Within ML-r2SCAN, Ti₃CoAg₃Ge₂Se₁₂ [R-3] (remark: without LO-TO splitting) is found to have an ω_max(Γ) of 307 cm⁻¹.